Compound, Space group, Method, C11 [GPa]
trigonal Ag₄In₇Zn, P3̄m1, ML-DFT-r2SCAN, 81
SrAg2CuF6, P21/c, ML-DFT-r2SCAN, 87
MgNi2Ag2, P4/mbm, ML-DFT-r2SCAN, 170
tetragonal Pd₆SbSc, P4/mmm, ML-DFT-r2SCAN, 224
monoclinic Fe₂O₁₄P₄TeW, C2, ML-r2SCAN+U, 125
orthorhombic AuHfSr, Pnma, ML-DFT-r2SCAN, 90
orthorhombic Ge₃Sc, Cmcm, ML-DFT-r2SCAN, 165
orthorhombic AuCuNiZn, Pmmm, ML-DFT-r2SCAN, 216
rhombohedral B₄Co₅Pt₄Rh₇Ru₂, R3, ML-DFT-r2SCAN, 362
monoclinic Co₂PS₃, P2₁, ML-DFT-r2SCAN, 274
monoclinic CsO₇P₂Sn, P2₁/c, ML-r2SCAN+U, 76
BaAu, Cmcm, ML-DFT-r2SCAN, 51
rhombohedral Au₇Cu₂Sr₃, R3̄m, ML-DFT-r2SCAN, 119
tetragonal Co₁₃Fe₁₆Ga₃Rh₂, I4/mmm, ML-DFT-r2SCAN, 330
tetragonal Ir₂NSi₂Y, I4/mmm, ML-DFT-r2SCAN, 317
cubic HfNa₉Zr₂, Pn3̄, ML-DFT-r2SCAN, 26
hexagonal Ir₁₂P₇Zr₂, P6̄, ML-DFT-r2SCAN, 375
monoclinic Ba₂Cu₂S₃, C2/m, ML-DFT-r2SCAN, 74
monoclinic Ir₂Sb₄Sr₃, C2/m, ML-DFT-r2SCAN, 79
rhombohedral BaMg₂O₈V₂, R3̄, ML-r2SCAN+U, 177
triclinic GaGdGe₂O₁₂V₂, P1, ML-r2SCAN+U, 224
tetragonal Co₃GeLu₂Si₄, I4/mmm, ML-DFT-r2SCAN, 254
tetragonal CoMgNRh₂, P4/mmm, ML-DFT-r2SCAN, 346
rhombohedral Ni₃O₄Zn, R3m, ML-DFT-r2SCAN, 315
BaLa2O4, Cc, ML-DFT-r2SCAN, 152
Sr8In2Ge, C2/m, ML-DFT-r2SCAN, 35
cubic CaPd₂, Fd3̄m, ML-DFT-r2SCAN, 146
orthorhombic Mg₄NiO₁₆Sr₈Zn₃, Amm2, ML-DFT-r2SCAN, 194
orthorhombic BiMgMnO₆Ta, Cmc2₁, ML-r2SCAN+U, 195
rhombohedral Mg₂PtSc₄SrY, R3̄, ML-DFT-r2SCAN, 74
cubic Cu₃Sc, Pm3̄m, ML-DFT-r2SCAN, 149
monoclinic Lu₂OS₂, P2₁/c, ML-DFT-r2SCAN, 164